Values estimated by a neural network for known or invented materials:

We ran ML-r2SCAN+rVV10 with HSE06 band edges on Cu(100) on HfSiO<sub>4</sub>(110), fit 2 (remark: this method failed a lab check) and found that its Schottky barrier Φ<sub>p</sub> is 5.01 eV.

When Cmcm Hf3AlN(001) on Pca21 CoAsS(100), fit 4 is calculated with ML-r2SCAN+rVV10 with HSE06 band edges (remark: this method failed a lab check), the Schottky barrier Φ<sub>p</sub> is 1.14 eV.

We ran ML-r2SCAN+rVV10 with HSE06 band edges on TaMoN(001) on BeO(10-10) (remark: this method failed a lab check) and found that its Schottky barrier Φ<sub>p</sub> is 5.16 eV.

When IrSi(101) on Ba<sub>2</sub>SnO<sub>4</sub>(001) is calculated with ML-r2SCAN+rVV10 with HSE06 band edges (remark: this method failed a lab check), the Schottky barrier Φ<sub>p</sub> is 3.79 eV.

We ran ML-r2SCAN+rVV10 with HSE06 band edges on Tm(10-11) on AlNbO<sub>4</sub>(110) (remark: this method failed a lab check; 4f levels left out) and found that its Schottky barrier Φ<sub>p</sub> is 4.67 eV.

We ran ML-r2SCAN+rVV10 with HSE06 band edges on Ag(111) on BaZrO<sub>3</sub>(100) (remark: this method failed a lab check) and found that its Schottky barrier Φ<sub>p</sub> is 3.21 eV.

We ran ML-r2SCAN+rVV10 with HSE06 band edges on TaC(100) on Si<sub>2</sub>N<sub>2</sub>O(100) (remark: this method failed a lab check) and found that its Schottky barrier Φ<sub>p</sub> is 2.93 eV.

We ran ML-r2SCAN+rVV10 with HSE06 band edges on hexagonal Ta(10-10) on Cu<sub>2</sub>CdSiS<sub>4</sub>(110) (remark: this method failed a lab check) and found that its Schottky barrier Φ<sub>p</sub> is 1.36 eV.